Task: estimate the ML-r²SCAN+rVV10 result for I4/mmm In(001) on P63/mmc Mg(10-10), fit 2 (remark: this method failed a lab check).
Answer: separation work 1.2 J/m^2

Q: What does ML-r²SCAN+rVV10 give for Pnma YCuS2(100) on Fd-3m La2Hf2O7(110) (remark: this method failed a lab check)?
A: The separation work is 0.8 J/m^2.

Q: What does ML-r²SCAN+rVV10 give for P63/mmc Re(0001) on Fm-3m GeTe(111) (remark: this method failed a lab check)?
A: The separation work is 2.2 J/m^2.

Task: estimate the ML-r²SCAN+rVV10 result for Th(111) on top of RbBr(100) (remark: this method failed a lab check).
Answer: separation work 0.3 J/m^2

Q: What does ML-r²SCAN+rVV10 give for Li(110) on top of Y2C3(100) (remark: this method failed a lab check)?
A: The separation work is 1.5 J/m^2.

Task: estimate the ML-r²SCAN+rVV10 result for ScSe(100) on top of TiO2(100) [P42/mnm], fit 3 (remark: this method failed a lab check).
Answer: separation work 1.3 J/m^2

Q: What does ML-r²SCAN+rVV10 give for OsSi(100) on top of Ca3WO6(10-1) (remark: this method failed a lab check)?
A: The separation work is 2.0 J/m^2.

Q: What does ML-r²SCAN+rVV10 give for As2O5(110) on top of TiS2(0001) (remark: this method failed a lab check)?
A: The separation work is 0.3 J/m^2.

Q: What does ML-r²SCAN+rVV10 give for NaErS2(10-14) on top of Cu(100) (remark: this method failed a lab check)?
A: The separation work is 1.3 J/m^2.

Task: estimate the ML-r²SCAN+rVV10 result for R-3m GeSb2Te4(0001) on R3m InSe(0001) (remark: this method failed a lab check).
Answer: separation work 0.2 J/m^2

Task: estimate the ML-r²SCAN+rVV10 result for Ca4Al6O13(100) on top of B6P(10-11), fit 3 (remark: this method failed a lab check).
Answer: separation work 1.4 J/m^2

Q: What does ML-r²SCAN+rVV10 give for F-43m BP(110) on Pnma BaCO3(100) (remark: this method failed a lab check)?
A: The separation work is 0.8 J/m^2.

Q: What does ML-r²SCAN+rVV10 give for P-3m1 HfTe2(0001) on Pbam Pb3O4(110) (remark: this method failed a lab check)?
A: The separation work is 0.2 J/m^2.

Q: What does ML-r²SCAN+rVV10 give for BaF2(110) on top of TbZn(111), fit 2 (remark: this method failed a lab check)?
A: The separation work is 1.1 J/m^2.

Task: estimate the ML-r²SCAN+rVV10 result for I41/amd Sn(110) on Pm-3m Ba3SnO(110) (remark: this method failed a lab check).
Answer: separation work 1.2 J/m^2

Q: What does ML-r²SCAN+rVV10 give for MgI2(0001) on top of ScPdSb(100) (remark: this method failed a lab check)?
A: The separation work is 0.4 J/m^2.